Estimated by a model fitted to DFT

F-43m InSb(110) on P4/nmm CaHBr(001) was studied in estimated r2SCAN+rVV10, where its work of separation W_sep equals 0.16 J m-2.

rhombohedral RbDyO₂(101̄4) on a zinc-blende ZnTe(110) substrate was studied in estimated r2SCAN+rVV10, where its work of separation W_sep equals 0.49 J m-2.